Estimates for ideal, clean interfaces

## film of VNi3(001) on HfN(100)
ML-r2SCAN+rVV10 results
interface separation energy: 3.3 J m-2

## film of Nb3Au(110) on Pd2Si(10-10)
ML-r2SCAN+rVV10 results
interface separation energy: 4.1 J m-2

## film of Li3Sb(111) on CdAs2(100)
ML-r2SCAN+rVV10 results
interface separation energy: 1 J m-2

## film of NbB(010) on Ta2C(0001)
ML-r2SCAN+rVV10 results
interface separation energy: 5.1 J m-2

## P-6m2 TaN(10-11) on Fd-3m HfMo2(100)
ML-r2SCAN+rVV10 results
interface separation energy: 4.5 J m-2

## P63/mcm Hf5Al3N(10-10) on Im-3m W(110)
ML-r2SCAN+rVV10 results
interface separation energy: 5 J m-2

## film of CaZnF4(112) on Ho2O2Se(0001)
ML-r2SCAN+rVV10 results
interface separation energy: 1.4 J m-2

## film of Co2MnGa(100) on CrB4(100)
ML-r2SCAN+rVV10 results
interface separation energy: 5.6 J m-2

## film of ThN(100) on tetragonal YSi2(101)
ML-r2SCAN+rVV10 results
interface separation energy: 1.7 J m-2

## film of TaMoN(001) on Sr(10-10)
ML-r2SCAN+rVV10 results
interface separation energy: 1.2 J m-2

## film of Ta5Si3(110) on HgCdO2(11-1)
ML-r2SCAN+rVV10 results
remark: this method failed a lab check: work of separation
interface separation energy: 3.8 J m-2

## Pnma Co2Si(100) on Cmcm BaPd(010)
ML-r2SCAN+rVV10 results
interface separation energy: 1.9 J m-2